triclinic CoFe₃O₄ (P1̄, triclinic) was studied in ML-r2SCAN+U, where its incompressibility equals 177 GPa.